- amorphous Zn88Al9Zr3 oxide: ML-r²SCAN+rVV10 (remark: a learned potential made the glass) Young modulus 92 GPa
- amorphous Ta-Ti-Hf-O (cation ratio Ta:Ti:Hf = 63:27:10): ML-r²SCAN+rVV10 (remark: a learned potential made the glass) Young modulus 101 GPa
- amorphous Hf-La-Nb-Zr-O (cation ratio Hf:La:Nb:Zr = 40:23:19:18): ML-r²SCAN+rVV10 (remark: a learned potential made the glass) Young modulus 113 GPa
- amorphous Zr-Si-Ti-Ta-O (cation ratio Zr:Si:Ti:Ta = 47:21:19:13): ML-r²SCAN+rVV10 (remark: a learned potential made the glass) Young modulus 109 GPa
- amorphous Hf28.6Si8.5Y1.5O30.7N30.7: ML-r²SCAN+rVV10 (remark: a learned potential made the glass) Young modulus 157 GPa
- amorphous In54Sn26Fe20 oxide: ML-r²SCAN+rVV10 (remark: a learned potential made the glass) Young modulus 112 GPa
- amorphous Y-Si-O (cation ratio Y:Si = 50:50): ML-r²SCAN+rVV10 (remark: a learned potential made the glass) Young modulus 94 GPa
- amorphous Si-Sr-Zr-Ta-O (cation ratio Si:Sr:Zr:Ta = 49:28:13:10): ML-r²SCAN+rVV10 (remark: a learned potential made the glass) Young modulus 70 GPa
- amorphous (Si0.54Zr0.46)O2: ML-r²SCAN+rVV10 (remark: a learned potential made the glass) Young modulus 84 GPa
- amorphous Ga40H41N19 at 2.274 g/cm³: ML-r²SCAN+rVV10 (remark: a learned potential made the glass) Young modulus 127 GPa
- amorphous Ta-Y-Al-O (cation ratio Ta:Y:Al = 50:27:23): ML-r²SCAN+rVV10 (remark: a learned potential made the glass) Young modulus 108 GPa
- amorphous Te-Ge-W (18 at.% Ge and 7 at.% W, balance Te): ML-r²SCAN+rVV10 (remark: a learned potential made the glass) Young modulus 20.9 GPa
- amorphous Zr-Nb-Bi-O (cation ratio Zr:Nb:Bi = 57:28:15): ML-r²SCAN+rVV10 (remark: a learned potential made the glass) Young modulus 105 GPa
- amorphous Au88Hf12 oxynitride with 33% N: ML-r²SCAN+rVV10 (remark: a learned potential made the glass) Young modulus 61 GPa
- amorphous Te-Sb-Bi (18 at.% Sb and 17 at.% Bi, balance Te): ML-r²SCAN+rVV10 (remark: a learned potential made the glass) Young modulus 21.3 GPa
- amorphous Hf-Si-Al-O (cation ratio Hf:Si:Al = 63:23:14): ML-r²SCAN+rVV10 (remark: a learned potential made the glass) Young modulus 126 GPa